{"formula": "V₃Mo₃Si₂", "sg": "#155", "xc": "ML-r2SCAN", "elastic constant (C12) [GPa]": 144}
{"formula": "BaCaYZn₂", "sg": "#47", "xc": "ML-r2SCAN", "elastic constant (C12) [GPa]": 22}
{"formula": "CaMn₃Si₂O₈", "sg": "#31", "xc": "ML-r²SCAN+U", "elastic constant (C12) [GPa]": 83}
{"formula": "ordered GaSb₀.₅As₀.₅", "sg": "#3", "xc": "ML-r²SCAN+rVV10 and r²SCAN", "elastic constant (C12) [GPa]": 38}
{"formula": "Nb₂Fe₃Mo₃", "sg": "#71", "xc": "ML-r2SCAN", "elastic constant (C12) [GPa]": 150}
{"formula": "MgIrGe", "sg": "P4/nmm", "xc": "ML-r2SCAN", "elastic constant (C12) [GPa]": 94}
{"formula": "Ca9In4", "sg": "I4/m", "xc": "ML-r2SCAN", "elastic constant (C12) [GPa]": 23}
{"formula": "SnTi₂Zn", "sg": "#123", "xc": "ML-r2SCAN", "elastic constant (C12) [GPa]": 75}
{"formula": "PbVO3Br", "sg": "Pnma", "xc": "ML-r²SCAN+rVV10", "elastic constant (C12) [GPa]": 31}
{"formula": "Hf₂Re₃Si₃Ni₇", "sg": "#123", "xc": "ML-r2SCAN", "elastic constant (C12) [GPa]": 166}
{"formula": "AgRu₄Rh₅", "sg": "#123", "xc": "ML-r2SCAN", "elastic constant (C12) [GPa]": 126}
{"formula": "Fe3Sc2Hf3O12", "sg": "Cc", "xc": "ML-r²SCAN+U and HSE06", "elastic constant (C12) [GPa]": 137}
{"formula": "Nd₂W₂O₇", "sg": "#227", "xc": "ML-r2SCAN", "elastic constant (C12) [GPa]": 145}
{"formula": "GeMnO₄", "sg": "#65", "xc": "ML-r²SCAN+U", "elastic constant (C12) [GPa]": 24}
{"formula": "HfCoPb₂", "sg": "#129", "xc": "ML-r2SCAN", "elastic constant (C12) [GPa]": 50}
{"formula": "Y2Ni6Sb3", "sg": "P-62m", "xc": "ML-r2SCAN", "elastic constant (C12) [GPa]": 93}
{"formula": "Ca₆V₆NiO₂₈", "sg": "#19", "xc": "ML-r2SCAN", "elastic constant (C12) [GPa]": 43}
{"formula": "SrLaMnTiO₆", "sg": "#1", "xc": "ML-r2SCAN", "elastic constant (C12) [GPa]": 118}
{"formula": "Ca₄MgPd₆Au₈", "sg": "#12", "xc": "ML-r2SCAN", "elastic constant (C12) [GPa]": 82}
{"formula": "ordered Hg₀.₅Cd₀.₅S", "sg": "#62", "xc": "ML-r²SCAN+rVV10", "elastic constant (C12) [GPa]": 37}
{"formula": "Ba₂AlSi₃Ir₄Pb", "sg": "#115", "xc": "ML-r2SCAN", "elastic constant (C12) [GPa]": 75}
{"formula": "HfTi2In", "sg": "P4/mmm", "xc": "ML-r2SCAN", "elastic constant (C12) [GPa]": 84}
{"formula": "Zr2PtIrAl4", "sg": "Amm2", "xc": "ML-r2SCAN", "elastic constant (C12) [GPa]": 133}
{"formula": "BaLaScZrO₆", "sg": "#11", "xc": "ML-r2SCAN", "elastic constant (C12) [GPa]": 101}
{"formula": "BaGe₂InS₄", "sg": "#23", "xc": "ML-r²SCAN+rVV10", "elastic constant (C12) [GPa]": 29}
{"formula": "BaAl₃P₅H₇NO₂₀", "sg": "#2", "xc": "ML-r²SCAN+rVV10", "elastic constant (C12) [GPa]": 39}
{"formula": "SrCa(WO₄)₂", "sg": "#164", "xc": "ML-r2SCAN", "elastic constant (C12) [GPa]": 50}
{"formula": "Pb₂O₃", "sg": "#148", "xc": "ML-r²SCAN+rVV10", "elastic constant (C12) [GPa]": 47}
{"formula": "Ag₂GeF₉", "sg": "#204", "xc": "ML-r2SCAN", "elastic constant (C12) [GPa]": 17}
{"formula": "Re₂SiP", "sg": "#99", "xc": "ML-r2SCAN", "elastic constant (C12) [GPa]": 174}
{"formula": "CuMnF6", "sg": "P-1", "xc": "ML-r²SCAN+U", "elastic constant (C12) [GPa]": 9}
{"formula": "Ti₃Mn₂NbV₃Sn₃", "sg": "#129", "xc": "ML-r2SCAN", "elastic constant (C12) [GPa]": 70}